# Neural-network predictions for known or invented materials (not simulated directly)

ThCu5 (No. 191); ML-r²SCAN; reflectance (dip in reflectance): 47 %
La2MnSnAs2O2 (No. 115); ML-r²SCAN; vibrational free energy (50 K): 35 meV/atom
YCrCdInO7 (No. 15); ML-r²SCAN; gap slope with pressure: -10 meV/GPa
K2Pb2O3 (No. 199); ML-r²SCAN; mean longitudinal polar phonon: 44 meV
BaCu2P3 (No. 160); ML-r²SCAN; vibrational free energy (50 K): 36 meV/atom
Ba3SbAs (No. 14); ML-r²SCAN+rVV10; elastic constant (C66): 14 GPa
ordered BaTa2Se1.5S2.5 (No. 26); ML-r²SCAN+rVV10; hole density of states mass: 1.3 m_e
BaCeRh4Ge4 (No. 123); ML-r²SCAN; states at Fermi level: 0.49 per eV per atom
Sn5Fe4Pd (P4/mmm); ML-r²SCAN; elastic constant (C12): 65 GPa
Ir2CuBi4 (No. 63); ML-r²SCAN+rVV10; width of hyperbolic range: 0.00 eV
LaZn3N3 (P63/mmc); ML-r²SCAN; Young's modulus: 192 GPa
KGe3NbO9 (P-6c2); ML-r²SCAN; largest shear d: 1.0 pC/N
Pt3Sn(111) on B-ended Mo2B(001) (CuAl2 structure); ML-r²SCAN+rVV10 (remark: this method failed a lab check); contact angle: 4 degrees
CdTcO4Cl (No. 12); ML-r²SCAN shifted to the HSE06 gap; onset of direct absorption at 1 per μm: 3.8 eV
Na2ThOs4Si2P2 (No. 166); ML-r²SCAN; highest plasma frequency: 4.0 eV
ordered Sr0.4Ca0.6Ti2Zn2O7 (No. 9); ML-r²SCAN; reflectance below the gap: 0.14
La2RhAu4 (No. 12); ML-r²SCAN; states at Fermi level with spin-orbit coupling: 0.40 per eV per atom
TiCr3Mo22 (No. 162); ML-r²SCAN; formation energy with spin-orbit coupling: 0.0 eV/atom
LaAu2Al3 (No. 12); ML-r²SCAN; cohesive energy: 4.4 eV/atom
cubic Pt(111) deposited on monoclinic MoO2(10-1); ML-r²SCAN+rVV10; contact potential: 1.0 eV
MgNi5 (F-43m); ML-r²SCAN; universal anisotropy index: 0.13
rock-salt AmAs; ML-r²SCAN+rVV10; states at Fermi level with spin-orbit coupling: 1.6 per eV per atom
BaPt2Si (No. 59); ML-r²SCAN; interband ε2 (3 eV): 8
Ta2CrFeC3 (No. 2); ML-r²SCAN; elastic constant (C33): 429 GPa
CuVO2 (No. 194), temperature: 300 K; ML-r²SCAN; median free path (heat carriers): 80 nm
AgGaO2 (No. 160); ML-r²SCAN shifted to the HSE06 gap; direct absorption at 589 nm: 0 per μm
Ni3Mg7Ag2 (No. 166); ML-r²SCAN; states at the Fermi level: 0.43 per eV per atom
CdSe (P42/mnm); ML-r²SCAN+rVV10 and r²SCAN; hole Frohlich coupling: 1.2
MgAs (No. 61); ML-r²SCAN+rVV10; cohesive energy: 3.0 eV/atom
BaNi(SeO4)2 (No. 148); ML-r²SCAN+U; electron mass (along c): 0.6 m_e
Tl2Ba3O6 (No. 139); ML-r²SCAN; magnetic moment: 0.00 μB per atom
ZnPdB (Pmmm); ML-r²SCAN; states at Fermi level: 0.26 per eV per atom